We used a machine-learned model to estimate what the named method would give for every value below; these are not calculations or measurements. Some random noise has been added.

The entry for the Rh(001)/ScPO4(100) (zircon structure) interface with an amount of H equivalent to 0.81 ML (remark: not checked against measurements) records the surrogate r2SCAN relaxed work of adhesion as about 0.2 J/m2.
The entry for Al at a site normally held by Ge as a nearest neighbour of a single Y atom replacing Si in SiGe, ordered as zinc blende (the real alloy is random) records the surrogate HSE06 defect binding energy (pair and separate parts all uncharged, positive means bound) as 0.93 eV.
Turning to the complex formed when the Cu_i defect joins the dopant-decorated vacancy Be3V in Si (Fd-3m), the surrogate HSE06 trap binding energy (last interstitial only, all species neutral, positive if trapped) amounts to about 2.3 eV.
Within surrogate r2SCAN, the interfacial segregation energy (energy at the preferred interface site, taking the semiconductor interior as zero) for Ge on the Si sublattice at the interface of Si(001) with an overlayer of Sn (remark: an idealized interface) comes to about -0.3 eV.
At the surrogate HSE06 level, the binding energy (energy released when two neutral defects form a neutral pair) for Bi occupying one Sb site and a vacant Sb site side by side in GaSb is about 1.40 eV.
Method: surrogate HSE06; property: binding energy (energy released when two neutral defects form a neutral pair); structure: a single Li interstitial adjacent to Na at an interstitial site in 4H-SiC; value: 1.20 eV.
For the binding energy of the added interstitial of the defect in silicon made by adding the O interstitial to the SeV cluster (remark: all defects neutral), surrogate HSE06 yields 2.8 eV.
Note that the surrogate r2SCAN+rVV10 work of separation for a layer of Ir(111) on a substrate of baddeleyite-type ZrO2(111) with C impurities at 1.1e15 cm⁻² sandwiched between them (remark: this method failed a lab check: a work of adhesion's change between two substrates) is 1.1 J/m².
We report the surrogate r2SCAN segregation energy (final minus initial energy as the dopant leaves the semiconductor interior for the best interface site) for one Mo atom in an interstitial position at the Si(110) face beneath a layer of RuO2 (rutile type) (remark: an idealized interface) as 0.2 eV.
The value we adopt for the surrogate r2SCAN relaxed separation work of the Pd(001)/ZrO2(101) (tetragonal zirconia structure) stack with Cl at a coverage of 0.33 ML between the layers (remark: not checked against measurements) is 0.1 J/m².
Using surrogate r2SCAN, we find that the solute segregation energy (energy with the dopant at its preferred interface site less that with it in the semiconductor) for interstitial Cl in the interfacial region of RhGe/Si(001) (remark: an idealized interface) is -1.9 eV.
The entry for Se occupying one O site with Bi at a site normally held by O as its nearest neighbour in wurtzite BeO records the surrogate HSE06 defect-pair binding energy (all species neutral, positive for attraction) as 0.5 eV.
Result for one Co atom in an interstitial position at the boundary between Ge(001) and a film of ErSi (remark: an idealized interface), surrogate r2SCAN level, dopant segregation energy (best interface site relative to the semiconductor interior, negative if the interface is preferred): about -2.0 eV.
